These calculated values have been blurred a little, so none is exact

* monoclinic gallium oxide, beryllium–zirconium complex (Be$_{\mathrm{Ga}}$–Zr$_{\mathrm{Ga}}$): approximate HSE06 binding energy (positive if they attract) (Fermi level at the conduction band's bottom) 0.81 eV
* diamond cubic silicon [No. 227], bismuth–silicon complex (Bi$_{\mathrm{Si}}$–Si$_{\mathrm{i}}$): approximate HSE06 binding energy (positive if they attract) (Fermi level at the valence band's top) -0.57 eV
* zinc-blende cadmium telluride, chlorine–vacancy complex (Cl$_{\mathrm{Te}}$–Va$_{\mathrm{Cd}}$): approximate HSE06 binding energy (positive if they attract) (between neutral defects) 1.76 eV
* rutile (titanium dioxide), aluminum–hydrogen complex (Al$_{\mathrm{Ti}}$–H$_{\mathrm{i}}$): approximate HSE06 (remark: sensitive to the host's soft mode) binding energy (positive if they attract) (Al_Ti(-1) + H_i(0) → Al_Ti–H_i(-1)) 0.58 eV
* alpha-quartz silica, fluorine–vacancy complex (F$_{\mathrm{O}}$–Va$_{\mathrm{O}}$): approximate HSE06 (remark: F_O–v_O(+3) may not be converged) binding energy (positive if they attract) (F_O(+1) + v_O(+2) → F_O–v_O(+3)) -0.98 eV
* wurtzite GaN [P63mc], P on N's site next to interstitial H: approximate HSE06 binding energy (positive if they attract) (between neutral defects) 0.18 eV
* BN [F-43m], vacancy of B next to a vacancy of N: approximate HSE06 (remark: v_N can rearrange into a lower defect) binding energy (positive if they attract) (Fermi level at mid-gap) 3.92 eV
* bixbyite indium oxide [No. 206], tin–fluorine complex (Sn$_{\mathrm{In}}$–F$_{\mathrm{i}}$): approximate HSE06 (remark: F_i can rearrange into a lower defect) binding energy (positive if they attract) (Fermi level at the conduction band's bottom) 0.52 eV
* alpha-alumina [No. 167], magnesium–vacancy complex (Mg$_{\mathrm{Al}}$–Va$_{\mathrm{Al}}$): approximate HSE06 (remark: Mg_Al–v_Al can rearrange into a lower defect; v_Al can rearrange into a lower defect) binding energy (positive if they attract) (Mg_Al(-1) + v_Al(-2) → Mg_Al–v_Al(-3)) -0.11 eV
* orthorhombic disilicon dinitride oxide [No. 36], fluorine–vacancy complex (F$_{\mathrm{O}}$–Va$_{\mathrm{O}}$): approximate HSE06 (remark: the host may rearrange around F_O(0)) binding energy (positive if they attract) (between neutral defects) -0.11 eV
* monoclinic ordered Hf$_{0.5}$Zr$_{0.5}$O$_2$ [No. 7], gallium–gallium complex (Ga$_{\mathrm{Hf}}$–Ga$_{\mathrm{Hf}}$), atomically ordered alloy: approximate HSE06 (remark: the host may rearrange around Ga_Hf–Ga_Hf(0)) binding energy (positive if they attract) (between neutral defects) 2.23 eV
* rhombohedral lanthanum aluminate [No. 167], hafnium–vacancy complex (Hf$_{\mathrm{Al}}$–Va$_{\mathrm{O}}$): approximate HSE06 binding energy (positive if they attract) (Hf_Al(+1) + v_O(+2) → Hf_Al–v_O(+3)) -1.47 eV
* wurtzite zinc oxide, fluorine–lithium complex (F$_{\mathrm{O}}$–Li$_{\mathrm{Zn}}$): approximate HSE06 (remark: a level of Li_Zn(0) may be missing; Li_Zn probably holds its hole too weakly here) binding energy (positive if they attract) (Fermi level at the valence band's top) 0.77 eV
* hafnon (hafnium silicate), phosphorus–silicon complex (P$_{\mathrm{Si}}$–Si$_{\mathrm{Hf}}$): approximate HSE06 binding energy (positive if they attract) (P_Si(+1) + Si_Hf(0) → P_Si–Si_Hf(+1)) 0.69 eV
* tetragonal SrTiO3 [I4/mcm], F on O's site next to interstitial H: approximate HSE06 (remark: sensitive to the host's soft mode; the perfect host can distort, which the reference lacks) binding energy (positive if they attract) (F_O(+1) + H_i(+1) → F_O–H_i(+2)) -0.38 eV
* monoclinic IGZO [No. 10], fluorine–fluorine complex (F$_{\mathrm{i}}$–F$_{\mathrm{i}}$), atomically ordered alloy: approximate HSE06 (remark: F_i can rearrange into a lower defect) binding energy (positive if they attract) (between neutral defects) 3.12 eV